Compound	Symmetry	Functional	Index of refraction n for 589 nm light
H13C14SNO2	Cc, monoclinic	ML-r²SCAN+rVV10 shifted to the HSE06 gap	1.9
CoTiTa2O8	Cmmm, orthorhombic	ML-r²SCAN+U shifted to the HSE06 gap	2.3
Ba2Ca2Co2Te7S7	Cmcm	ML-r²SCAN+rVV10 shifted to the HSE06 gap	3.4
Cs3Ho2Br9	R-3c	ML-r²SCAN+rVV10 shifted to the HSE06 gap	1.8
Ba3Ga3TaSi2O14	P321	ML-r²SCAN shifted to the HSE06 gap	1.8
Ba2Ca(VO)2(AsO4)4	Pc, monoclinic	ML-r²SCAN shifted to the HSE06 gap	1.9
Ce2VO9	P2_1, monoclinic	ML-r²SCAN+U+rVV10 shifted to the HSE06 gap	2.2
BaLaMnTiO6	Cm, monoclinic	ML-r²SCAN+U shifted to the HSE06 gap	2.4
Sr2Ir(SH)8	P21/c	ML-r²SCAN shifted to the HSE06 gap	2.2
Hg11Ga4As4Cl16	C2/m, monoclinic	ML-r²SCAN+rVV10 shifted to the HSE06 gap	2.5
Fe3Cu8WO11	C2/c, monoclinic	ML-r²SCAN+rVV10 shifted to the HSE06 gap	3.1
Tl2HfF6	Fm-3m, cubic	ML-r²SCAN+U+rVV10 shifted to the HSE06 gap	1.7